Estimated by a model fitted to DFT

Calculations on Zn(0001) bonded to anti-rutile-structured Ti2N(110) with surrogate r2SCAN+rVV10 (remark: this method has passed no lab check, and failed one on pairs that react) yield a work of separation W_sep of 2.77 J/m².
With surrogate r2SCAN+rVV10, we obtain for I4/m Nb4N5(100) on Cmcm TiSi2(010) a work of separation W_sep of 3.1 J/m².
Calculations on cubic ThN(100) with a C15 YNi2(100) overlayer with surrogate r2SCAN+rVV10 yield a work of separation W_sep of 2.65 J/m².
Calculations on fcc Au(110) with an orthorhombic FeAl3Si2(001) overlayer with surrogate r2SCAN+rVV10 yield a work of separation W_sep of 3.33 J/m².
With surrogate r2SCAN+rVV10, we obtain for cubic LuPd(111) with a bcc Nb(111) overlayer a work of separation W_sep of 3.78 J/m².
Calculations on monoclinic Ba2ZnO3(001) with a tetragonal Sr2Nb5O9(001) overlayer with surrogate r2SCAN+rVV10 (remark: this method failed a lab check: work of separation) yield a work of separation W_sep of 1.41 J/m².
With surrogate r2SCAN+rVV10, we obtain for cubic Ag2O(100) with a cubic SrCl2(110) overlayer a work of separation W_sep of 1 J/m².
With surrogate r2SCAN+rVV10, we obtain for tetragonal HfO2(101) with an antiperovskite Na3OCl(110) overlayer a work of separation W_sep of 0.53 J/m².
Calculations on monoclinic LuNbO4(22-1) with a bcc K(111) overlayer with surrogate r2SCAN+rVV10 (remark: this method failed a lab check: work of separation) yield a work of separation W_sep of 0.66 J/m².
Calculations on bcc V(100) with a monoclinic Pd7Se2(10-1) overlayer with surrogate r2SCAN+rVV10 yield a work of separation W_sep of 4.46 J/m².
With surrogate r2SCAN+rVV10, we obtain for stannite Cu2CdSnTe4(101) with a hexagonal Ti(0001) overlayer (remark: this method failed a lab check: work of separation) a work of separation W_sep of 2.84 J/m².
Calculations on rock-salt TbTe(100) with a cubic YSe(100) overlayer with surrogate r2SCAN+rVV10 yield a work of separation W_sep of 0.59 J/m².
With surrogate r2SCAN+rVV10, we obtain for Ga(010) bonded to SiO2(001) (α-cristobalite type) (remark: this method failed a lab check: a work of adhesion's change between two substrates) a work of separation W_sep of 1.6 J/m².
With surrogate r2SCAN+rVV10, we obtain for tetragonal V5Si3(100) with a tetragonal HfH2(112) overlayer a work of separation W_sep of 3.38 J/m².
With surrogate r2SCAN+rVV10, we obtain for orthorhombic YSi(010) with a cubic LuPd(110) overlayer a work of separation W_sep of 1.71 J/m².
With surrogate r2SCAN+rVV10, we obtain for tetragonal HfO2(101) with an orthorhombic FeAl6(100) overlayer (remark: this method failed a lab check: work of separation) a work of separation W_sep of 1.38 J/m².